Estimates for ideal, clean interfaces

{"formula": "La₂O₂Se(01-11) (P-3m1) grown on BAs(110) (F-43m)", "xc": "ML-r2SCAN+rVV10", "work of separation [J/m²]": 0.79}
{"formula": "Fm-3m CoSi2(110) on P63/mmc Lu(0001)", "xc": "ML-r2SCAN+rVV10", "work of separation [J/m²]": 4.16}
{"formula": "AgScSe₂(10-12) (P-3m1) grown on MoO₃(100) (Pnma)", "xc": "ML-r2SCAN+rVV10", "work of separation [J/m²]": 0.62}
{"formula": "interface between Li(110) and TiSi-terminated Ti₅Si₃(0001)", "xc": "ML-r2SCAN+rVV10", "remark": "this method has passed no lab check, and failed one on pairs that react", "work of separation [J/m²]": 1.79}
{"formula": "TiSi₂(010) (Cmcm) grown on NiSi₃P₄(102) (I-42m)", "xc": "ML-r2SCAN+rVV10", "remark": "this method failed a lab check: work of separation", "work of separation [J/m²]": 2.45}
{"formula": "interface between Nb(110) and MoN(10−10)", "xc": "ML-r2SCAN+rVV10", "remark": "this method has passed no lab check, and failed one on pairs that react", "work of separation [J/m²]": 4.16}
{"formula": "Ag(111) (Fm-3m) grown on TiN(100) (Fm-3m)", "xc": "ML-r2SCAN+rVV10", "work of separation [J/m²]": 1.28}
{"formula": "CrB₄(101) (Pnnm) grown on Pd₄Se(100) (P-42₁c)", "xc": "ML-r2SCAN+rVV10", "work of separation [J/m²]": 3.7}
{"formula": "Hf₅Si₃(10-10) (P6₃/mcm) grown on ScB₂(0001) (P6/mmm)", "xc": "ML-r2SCAN+rVV10", "work of separation [J/m²]": 5.54}
{"formula": "NbC(100) (Fm-3m) grown on HfO₂(101) (P4₂/nmc)", "xc": "ML-r2SCAN+rVV10", "remark": "this method failed a lab check: work of separation", "work of separation [J/m²]": 1.46}
{"formula": "BaO(100) (Fm-3m) grown on InGaP₂(001) (P-4m2) [zincblende (100)]", "xc": "ML-r2SCAN+rVV10", "work of separation [J/m²]": 1.3}
{"formula": "Pd₂Si(10-10) (P-62m) grown on NbSb₂(001) (C2/m)", "xc": "ML-r2SCAN+rVV10", "work of separation [J/m²]": 2.96}